Machine-learning estimates, not calculations

Crystal & Theory & Remark & Result \\
\hline
La$_{4}$Ti$_{3}$O$_{12}$ (0001) covered by Nb$_{2}$AlC (0001) & ML-predicted r²SCAN+rVV10 & this method failed a lab check: work of separation & work of separation (WoS) 1.79 J m-2 \\
Cs$_{2}$O (0001) covered by LuTaO$_{4}$ (010) & ML-predicted r²SCAN+rVV10 & - & work of separation (WoS) 0.4 J m-2 \\
Hf$_{5}$Al$_{3}$N (10$\bar{1}$0) covered by Pd$_{7}$Se$_{2}$ (001) & ML-predicted r²SCAN+rVV10 & - & work of separation (WoS) 3.94 J m-2 \\
CaAg (001) covered by Ru (10$\bar{1}$1) & ML-predicted r²SCAN+rVV10 & - & work of separation (WoS) 2.81 J m-2 \\
BiTaO$_{4}$ (010) covered by Nb (110) & ML-predicted r²SCAN+rVV10 & this method failed a lab check: work of separation & work of separation (WoS) 1.79 J m-2 \\
NdCd (110) covered by ZrMo$_{2}$ (100) & ML-predicted r²SCAN+rVV10 & - & work of separation (WoS) 3.01 J m-2 \\
Pm-3m TiRe(110) on P21/c LaTaO4(100) & ML-predicted r²SCAN+rVV10 & this method failed a lab check: work of separation & work of separation (WoS) 1.67 J m-2 \\
Pm-3m ThTe(111) on Fd-3m NdPt2(111) & ML-predicted r²SCAN+rVV10 & - & work of separation (WoS) 3.55 J m-2 \\
Ba$_{2}$SnO$_{4}$ (001) covered by Pt$_{2}$Si (101) & ML-predicted r²SCAN+rVV10 & this method failed a lab check: work of separation & work of separation (WoS) 0.82 J m-2 \\
MgMoN$_{2}$ (10$\bar{1}$0) covered by Sr$_{3}$V$_{2}$O$_{8}$ (01$\bar{1}$5) & ML-predicted r²SCAN+rVV10 & - & work of separation (WoS) 1.25 J m-2 \\
LaCuOS (001) covered by NaF (100) & ML-predicted r²SCAN+rVV10 & - & work of separation (WoS) 0.49 J m-2 \\
SrNb$_{2}$O$_{6}$ (011) covered by TiAl (110) & ML-predicted r²SCAN+rVV10 & this method failed a lab check: work of separation & work of separation (WoS) 0.97 J m-2 \\
R-3m PdCoO2(01-15) on F-43m GaSb(111)A & ML-predicted r²SCAN+rVV10 & this method failed a lab check: work of separation & work of separation (WoS) 2.14 J m-2 \\
ZnIn$_{2}$Te$_{4}$ (100) covered by Lu (10$\bar{1}$1) & ML-predicted r²SCAN+rVV10 & this method failed a lab check: work of separation & work of separation (WoS) 1.93 J m-2 \\
HfN (100) covered by PtAl (110) & ML-predicted r²SCAN+rVV10 & - & work of separation (WoS) 2.6 J m-2 \\
Pt(001) on TiB(210) (FeB structure) & ML-predicted r²SCAN+rVV10 & this method has passed no lab check, and failed one on pairs that react & interfacial cleavage energy 5.36 J m-2 \\